Surrogate-model predictions.

ML-HSE06 hybrid DFT run on BaMgRu₂O₈ [P3̄] (remark: without LO-TO splitting) finished: top zone-centre optical mode = 905 cm^-1
ML-r2SCAN meta-GGA run on TlSnF₃ [Cc] (remark: without LO-TO splitting) finished: top zone-centre optical mode = 454 cm^-1
ML-r2SCAN meta-GGA run on In₇Ag₈SbSe₄S₂₀ [P4₂/mmc] (remark: without LO-TO splitting) finished: top zone-centre optical mode = 357 cm^-1
ML-r2SCAN meta-GGA run on CsRb₇Au₂O [C2/m] (remark: without LO-TO splitting) finished: top zone-centre optical mode = 238 cm^-1
ML-HSE06 hybrid DFT run on InGaO3 [C2/m] (remark: without LO-TO splitting) finished: top zone-centre optical mode = 724 cm^-1
ML-r2SCAN meta-GGA run on Al4BeO7 [P42/m] (remark: without LO-TO splitting) finished: top zone-centre optical mode = 994 cm^-1
ML-r2SCAN meta-GGA run on K₃V₅O₁₄ [C2/m] (remark: without LO-TO splitting) finished: top zone-centre optical mode = 1050 cm^-1
ML-r2SCAN+U run on Mg₂NiSnO₆ [R3̄] (remark: without LO-TO splitting) finished: top zone-centre optical mode = 694 cm^-1
ML-r2SCAN meta-GGA run on B2V2O7F2 [C2] (remark: without LO-TO splitting) finished: top zone-centre optical mode = 1355 cm^-1
ML-r2SCAN meta-GGA run on ZnGaW [P6₃/mmc] (remark: without LO-TO splitting) finished: top zone-centre optical mode = 270 cm^-1
ML-r2SCAN meta-GGA run on LiCa₃MnMo₃O₁₆ [P4̄] (remark: without LO-TO splitting) finished: top zone-centre optical mode = 956 cm^-1
ML-r2SCAN meta-GGA run on Ra4Ba2Hf5TiO18 [P-3m1] (remark: without LO-TO splitting) finished: top zone-centre optical mode = 791 cm^-1
ML-r2SCAN meta-GGA run on K₄Nb₂₀WO₅₅ [P4/m] (remark: without LO-TO splitting) finished: top zone-centre optical mode = 998 cm^-1
ML-r2SCAN+U run on Ba₄SrMn₂MoO₁₂ [Pm] (remark: without LO-TO splitting) finished: top zone-centre optical mode = 804 cm^-1
ML-r2SCAN+U run on SrSi₃O₈ [C2/m] (remark: without LO-TO splitting) finished: top zone-centre optical mode = 1202 cm^-1
ML-r2SCAN+U run on ZnMoF₆ [P1̄] (remark: without LO-TO splitting) finished: top zone-centre optical mode = 638 cm^-1